crystal	method	remark	p-type SBH [eV]
VGe2 contact on ZnO (000-1)	ML-r²SCAN with HSE06 band edges	this method failed a lab check	2.35
BaGe contact on AlN (0001)	ML-r²SCAN with HSE06 band edges	this method failed a lab check	4.08
VPd2 contact on InAs (100)	ML-r²SCAN with HSE06 band edges	this method failed a lab check	0.52
Rh3Te2 on β-Ga2O3(001)	ML-r²SCAN with HSE06 band edges	this method failed a lab check	3.11